Neural-network predictions for possibly hypothetical materials:

Q: What does ML-r²SCAN+rVV10 give for amorphous Zn64Sn26Mg5W5 oxide (remark: a learned potential made the glass)?
A: The Young's modulus is 105 GPa.

Task: estimate the ML-r²SCAN+rVV10 with HSE06 band edges result for the Hf (0001)–LaOBr (001) interface.
Answer: electron Schottky barrier 1.06 eV

Q: What does ML-r2SCAN give for Y16HfGa3Ge12 [P-1]?
A: The room-temperature resistivity is 141 μΩ cm.

Q: What does ML-r²SCAN+U give for MgMn3O13P3 [P21/m]?
A: The shear modulus is 48.4 GPa.

Q: What does ML-r2SCAN give for the (150) surface of NaBe2As2N5 [C2221]?
A: The ionization energy is 5.06 eV.

Task: estimate the ML-r²SCAN+U result for MgV2O6 [R3m].
Answer: formation energy -2.46 eV/atom

Q: What does ML-r2SCAN give for GaO9Pa3 [P63]?
A: The shear modulus is 61 GPa.

Task: estimate the ML-r²SCAN+rVV10 result for Bi5O30Pd2Sb5Sn3 [P312].
Answer: formation energy -1.46 eV/atom

Q: What does ML-r2SCAN give for AsCdGePSn [P42] (temperature: 300)?
A: The isotropic average of the lattice thermal conductivity tensor at 300 K without isotopic disorder (phonon Boltzmann equation, r2SCAN meta-GGA) is 2.65 W/m·K.

Q: What does ML-r2SCAN give for B3Ca5Hf4N6Sc3 [P-6]?
A: The formation energy is -1.18 eV/atom.

Q: What does ML-r2SCAN give for a (110)-oriented surface of MgFeInO4 (magnesium iron indium oxide) [P4122]?
A: The ionization energy is 5.12 eV.

Q: What does ML-r²SCAN+rVV10 with HSE06 band edges give for sulfur-site nitrogen in K2Au2SnS4 (potassium gold tin sulfide) [P-1] (remark: further charges may be stable)?
A: The (0/-1) acceptor level above the valence band is 1.62 eV.

Task: estimate the ML-r²SCAN+rVV10 result for a (010)-oriented surface of TiTa4Te4 (titanium tantalum telluride) [Ibam].
Answer: workfunction 4.23 eV

Q: What does ML-r²SCAN+rVV10 give for intermetallic CsK3ZnBi2 [P63/mmc]?
A: The formation energy is -0.48 eV/atom.

Task: estimate the ML-RPBE result for intermetallic Sr2PdZn3 (11-2) [Cm].
Answer: COOH adsorption energy (RPBE) -1.19 eV

Q: What does ML-r2SCAN give for LaNi4P12 (lanthanum nickel phosphide) [Im-3]?
A: The shear modulus is 80 GPa.

Q: What does ML-BEEF-vdW, on RPBE's structures give for intermetallic GdHfTiFe3 (110) [P4mm]?
A: The energy of adsorption E_ad of hydrogen at the BEEF-vdW level is -0.82 eV.

Task: estimate the ML-r²SCAN+rVV10 result for BeBi4Ca4O2SSr4 [P-1].
Answer: formation energy -1.75 eV/atom

Q: What does ML-r²SCAN+rVV10 give for LiVH2O2 (2L) (remark: this method failed a lab check)?
A: The work of separation is 0.572 J/m².

Q: What does ML-r²SCAN+rVV10 with HSE06 band edges give for the cubic CdSe (110)/hexagonal WS2 (0001) heterojunction?
A: The VBO (CdSe relative to WS2) is -0.63 eV.

Q: What does ML-r2SCAN give for Co3HSi6 [R-3m]?
A: The shear modulus is 66 GPa.

Q: What does ML-r²SCAN with hybrid band edges give for amorphous Nd0.6Sc0.4O1.5 on Si (remark: a learned potential made the glass; this method failed a lab check; 4f levels left out)?
A: The electron barrier height is 1.74 eV.

Q: What does ML-r2SCAN give for As4CdIn4Se (0001) [R3m]?
A: The surface energy per unit area is 0.61 J/m².

Task: estimate the ML-BEEF-vdW, on RPBE's structures result for a (101)-oriented surface of MgNiPdSb (magnesium nickel palladium antimonide) [P4/nmm].
Answer: energy of adsorption E_ad of hydrogen at the BEEF-vdW level -0.26 eV

Task: estimate the ML-r2SCAN result for a (231)-oriented surface of NiCr2O4 (nickel chromium oxide) [Ima2].
Answer: E_ads of H2O (r2SCAN) -1.38 eV

Task: estimate the ML model of a dielectric-dependent hybrid + spin-orbit coupling result for the KTaO3/SrTixGe1−xO3 (x = 0.75) interface on La0.5Bi0.5LuO3(001) (remark: this method failed a lab check).
Answer: VBO (KTaO3 relative to SrTi0.75Ge0.25O3) -0.24 eV

Task: estimate the ML-r2SCAN result for a neutral iridium vacancy in In3Ir24La9Rh7Ti3 [Cm] (Ir-rich).
Answer: E_form 0.27 eV

Task: estimate the ML-r²SCAN+rVV10 result for a hexagonal WN (10-12)/orthorhombic SrHfO3 (010) junction (remark: this method failed a lab check).
Answer: work of separation 2.62 J/m²

Task: estimate the ML-r²SCAN+rVV10 result for intermetallic La3Pd2Cu9 [Immm].
Answer: predicted electronic band gap 0.00 eV

Task: estimate the ML-r²SCAN with HSE06's shift result for glassy Hf–B–O–N (22.7 at.% Hf, 18.6 at.% B, 29.3 at.% O and 29.3 at.% N) (remark: a learned potential made the glass; this method failed a lab check).
Answer: predicted Tauc gap energy E_T 3.65 eV

Q: What does ML-r2SCAN give for ZnSc3InGa4HfO15 [C2] (remark: without LO-TO splitting)?
A: The maximum zone-center phonon frequency (no LO-TO splitting) is 728 cm⁻¹.

Task: estimate the ML-r2SCAN result for the amorphous Al2O3/Hf3Ba interface (remark: a learned potential made the glass).
Answer: unrelaxed W_sep 2.21 J/m²